Estimated by a model fitted to DFT

NaH (100)/Ag2SiO3 (010) by ML-r2SCAN+rVV10 => work of separation 1.3 J m-2
Cmce KO(010) on Fm-3m K2O(110) by ML-r2SCAN+rVV10 => work of separation 0.6 J m-2